| compound | symmetry | case | theory | remark | result |
|---|---|---|---|---|---|
| InZr on an amorphous SiO₂ substrate | - | - | ML-r²SCAN | a learned potential made the glass; this method failed a lab check | Φ_m,eff 4.04 eV |
| AgRh2O4 | Pnma | neutral O vacancy, O-rich | ML-r²SCAN | - | E_f 2.52 eV |